Values estimated by a neural network (not first-principles results)

We ran an ML model of a dielectric-dependent hybrid + spin-orbit coupling on a β-(AlxIn1−x)2O3 (x = 0.75)/β-(InxGa1−x)2O3 (x = 0.625) heterostructure on β-Al0.5Ga1.5O3(001) (remark: this method failed a lab check) and found that its band offset CBM(β-In1.25Ga0.75O3) − CBM(β-Al1.5In0.5O3) is -1.62 eV.
We ran ML-DFT (r2SCAN) on tetragonal La2Al17Cu6Ag15 (space group P4/mmm) and found that its elastic shear modulus is 46.8 GPa.
When amorphous Ca70Zr17Cu13 is calculated with ML-DFT (r2SCAN) (remark: a learned potential made the glass), the energy of formation from the elements is 0.12 eV/atom.
When a monoclinic BeGa4S7(101) slab (space group C2) is calculated with ML-r²SCAN+rVV10, the ionization potential is 6.52 eV.
We ran ML-r²SCAN+rVV10 on glassy GeSbTe (atomic ratio Ge:Sb:Te = 9:50:41) (remark: a learned potential made the glass) and found that its Young's modulus (Y) is 24.9 GPa.
We ran ML-DFT (r2SCAN) on MgYCrO4 (space group P21/m) and found that its estimated energy band gap is 2.50 eV.
When Ca2Mn(BO3)2 (space group C2/m) is calculated with ML-r²SCAN+U and HSE06, the εs is 12.6.
When tetragonal Ra5Mg4Ag (space group P4/mmm) is calculated with ML-DFT (r2SCAN), the heat of formation is -0.03 eV/atom.
When tetragonal BaCo2Ge2 (space group I4/mmm) is calculated with ML-DFT (r2SCAN), the B0 is 58 GPa.
We ran ML-r²SCAN+rVV10 on BL V2Te2O7F2 (remark: this method failed a lab check) and found that its separation energy per unit area is 0.795 J/m^2.
We ran ML-r²SCAN+rVV10 and HSE06 on orthorhombic CaTe (space group C222) and found that its εs is 10.9.
When hexagonal Ti9ZnSi2Ni9B6 (space group P-62m) is calculated with ML-DFT (r2SCAN), the estimated energy band gap is 0.00 eV.
When rhombohedral Y7BiSi8O28 (space group R-3) is calculated with ML-HSEsol, the heat of formation is -3.28 eV/atom.
When vacancy-mediated Ti self-diffusion in tetragonal TiRh3Ga2 (space group P4/nmm) (path: the easiest) is calculated with ML-r²SCAN on a learned potential's paths, the Em is 1.94 eV.
When F replacing O (FO) in triclinic Lu4Hf3O12 (space group P-1) is calculated with ML-r²SCAN with HSE06 band edges (remark: further charges may be stable), the ε(+/0) − Ev is 5.34 eV.
We ran ML-r²SCAN+rVV10 on the cubic ruthenium aluminide (110)/rhombohedral sodium yttrium sulfide (10-14) interface (remark: this method failed a lab check) and found that its work of separation per unit area is 1.36 J/m^2.